Output of a DFT surrogate for real and hypothetical materials.

KSr₂Y₂Si₂C₃ (R3̄m) by ML-GGA-PBEsol → states at Fermi level 0.430 per eV per atom
Zn₇Cr₁₇Pt₄ (P6₃/mmc) by ML-revTPSS → volume 12.9 Å³ per atom
SrWON₂ (Pna2₁) by ML-r2SCAN + spin-orbit coupling → r2SCAN gap with the coupling 1.18 eV
BaScCo₂Ir (C2) by ML-r²SCAN → states at Fermi level with spin-orbit coupling 0.457 per eV per atom
Y₆AlZn₈Pd₃ (P4mm) by ML-r²SCAN → resistivity times mean free path along worst axis 40.2 ×10⁻¹⁶ Ω m²
RaVO₃ (P4/mbm) by ML-r2SCAN+U shifted to the HSE06 gap → onset of direct absorption at 10 per μm 3.23 eV
ONiAg (P4̄2₁m) by ML-r²SCAN → elastic constant (C66) 45.7 GPa
MgBe10RuRh6W4 (P222) by ML-r²SCAN → cohesive energy 5.45 eV/atom
Ta4Sc4Pt (I4/mmm) by ML-r²SCAN → resistivity times mean free path along best axis 11.5 ×10⁻¹⁶ Ω m²
TiRu5Al4 (P4/mmm) by ML-r²SCAN → states at Fermi level 0.69 per eV per atom
Li₄AlRhO₆ (C2) by ML-r2SCAN+U → electron mass (along c) 10.5 m_e
CaReO₄ (I4₁/a) by ML-r²SCAN → hole mass (in the ab plane) 6.9 m_e
Au₂BiSb₂ (R3̄m) by ML-r2SCAN+rVV10 → interband ε2 (1 eV) 53.9
Zr₄Mn₅Ru (P4/mmm) by ML-r²SCAN → elastic constant (C11) 176 GPa
t-ZrO₂(001) on SrBi₂O₄(100) by ML-r2SCAN+rVV10 with HSE06 band edges → conduction offset (film less substrate) 0.61 eV
Y₄PbAsTe₂ (P2/m) by ML-r2SCAN+rVV10 → bulk over shear modulus 1.61